Machine-learning estimates, not calculations

ML-predicted hybrid DFT (HSE06) run on ceria (CeO2) (Fm-3m), Nb on Ce's site next to interstitial C (remark: shallow levels aren't counted) finished: ε(-1/-2) − E_v = 3.4 eV
ML-predicted hybrid DFT (HSE06) run on rutile SnO2 (P42/mnm), N on O's site next to Si on Sn's site finished: pairing energy (positive if bound) for N_{O}⁺⁴ + Si_{Sn}⁰ -> (N_{O}-Si_{Sn})⁺⁴ = 1.57 eV